Formula  Symmetry  Case  Functional  Remark  Result
PuBa6Si4Ge3Te  Cmcm  -  ML-r2SCAN  -  intrinsic resistivity at 300 K 158 uOhm cm
(011)-oriented lead hafnate surface  Pbam  from the bulk band edges  ML-HSE06  -  ionisation energy 6.54 eV
AgBe2GaSe4  I-42m  Ag and Be on each other's sites, charge: 0  ML-r2SCAN  -  energy required to interchange two atoms on nearby lattice sites 0.35 eV
RuCuSr3O6  C2/c  -  ML-r2SCAN and HSE06  -  static k value 12.5
(011)-oriented Ga2La3Ge2 surface  Immm  -  ML-r2SCAN  -  work function Φ 2.91 eV
Al(001) on BaF2(111) (fluorite structure)  -  -  ML-r2SCAN+rVV10  this method failed a lab check  interfacial cleavage energy 0.47 J/m2
Mg10Ge4BiP3  R3m  -  ML-r2SCAN  -  predicted band gap 0.33 eV
amorphous B67Si33 oxynitride with 65% N  -  -  ML-r2SCAN with HSE06's shift  a learned potential made the glass; this method failed a lab check  predicted optical band gap (Tauc) 4.55 eV